formula  space group  system  functional  remark  result
BaY2SnSe6  P21/c  tin-site gallium, optimal growth conditions for forming the defect  ML-r²SCAN+rVV10 with HSE06 band edges  further charges may be stable  ΔHf (EF = E_VBM + Eg/2) 0.61 eV
TlNi15ScSi7O32  R3m  -  ML-r²SCAN+U  -  incompressibility 205 GPa
Mg3Al14Co7Ru6  I4/mmm  -  ML-r2SCAN meta-GGA  -  incompressibility 152 GPa
a-Sb0.47Te0.03Se0.5  -  -  ML-r²SCAN+rVV10  a learned potential made the glass  energy of formation -0.14 eV per atom
K4RbNaNi4F14  Cm  -  ML-HSE06 hybrid DFT  -  optical permittivity ε_opt 2.15
Ag3Au12Te  P4/mmm  -  ML-r2SCAN meta-GGA  -  ωp 5.45 eV
rhombohedral InBO3(10-11) covered by cubic AlP(110)  -  -  ML-r²SCAN+rVV10  this method failed a lab check  work of separation per unit area 1.46 J/m²
a-Ga0.08Ge0.11Se0.15S0.66  -  -  ML-r²SCAN+D3  a learned potential made the glass  estimated E_gap (excl. tail states) 1.86 eV